Estimated by a model fitted to DFT

I4/mmm In(101) on Pca21 HfO2(100) by estimated r2SCAN+rVV10 (remark: this method failed a lab check: work of separation) => work of separation W_sep 0.5 J/m2
AuSn(10-11) (P63/mmc)/GaSb(100) (F-43m) interface by estimated r2SCAN+rVV10 (remark: this method failed a lab check: work of separation) => work of separation W_sep 1.2 J/m2
Pa(101) (I4/mmm)/NaLuS2(10-14) (R-3m) interface by estimated r2SCAN+rVV10 (remark: this method failed a lab check: work of separation) => work of separation W_sep 1.4 J/m2
W(110) on ScPO4(100) (zircon structure) by estimated r2SCAN+rVV10 (remark: this method failed a lab check: a work of adhesion's change between two substrates) => work of separation W_sep 1 J/m2